Machine-learning estimates, not calculations

compound	theory	remark	work of separation (WoS) [J/m2]
TiAl(101)/YPt₃(111) interface	estimated r²SCAN+rVV10	-	4.34
RuP₂(010)/YN(100) interface	estimated r²SCAN+rVV10	-	1.05
LuPd(100)/W₂C(010) interface	estimated r²SCAN+rVV10	-	4.6
NbGa₃(001)/Pt₂Si(100) interface	estimated r²SCAN+rVV10	-	2.86
V₂O₅(001)/monoclinic Ga₂O₃(100) interface	estimated r²SCAN+rVV10	-	0.18
NdPt₂(110)/Lu₂WO₆(101) interface	estimated r²SCAN+rVV10	this method failed a lab check: work of separation	2.08
Pm-3m YbHg(111) on I4/mmm Y2BiO2(103)	estimated r²SCAN+rVV10	-	1.36
Im-3m Nb(100) on P6/mmm BaAg5(11-21)	estimated r²SCAN+rVV10	-	2.39
LaZn(110)/V₃Si(110) interface	estimated r²SCAN+rVV10	-	3.04
P63/mmc Ti2GaC(0001) on Fm-3m DyH2(110)	estimated r²SCAN+rVV10	-	2.31
Im-3m Ta(100) on I41md NbP(101)	estimated r²SCAN+rVV10	-	4.6
BaO(100)/BeTe(110) interface	estimated r²SCAN+rVV10	-	0.3
ZrSi₂(001)/PbS(100) interface	estimated r²SCAN+rVV10	this method failed a lab check: work of separation	1.09
Pt₂Si(101)/NdSe(100) interface	estimated r²SCAN+rVV10	-	2.08
Nb₂Se(001)/β-W(110) interface	estimated r²SCAN+rVV10	-	2.97
Fm-3m Au(111) on Pm-3n Nb3Au(111)	estimated r²SCAN+rVV10	-	3.58